Estimates, from a fitted model

# ML-estimated volume modulus [GPa]; ML-estimated isotropic shear modulus [gigapascals]
La2O7Pt2 [Fd-3m] = 180 73
B$_{2}$MoO$_{6}$ = 31 27
Mg0.46Eu0.54O = 120 72
SrFe$_{2}$I$_{6}$ = 17 7.6
CuWF$_{6}$ = 23 14
Sr3Sc2Se6 [C2] = 49 27
Sr$_{3}$Cr$_{2}$(SiO$_{4}$)$_{3}$ = 150 80
POF$_{3}$ (phosphoryl trifluoride) = 11 8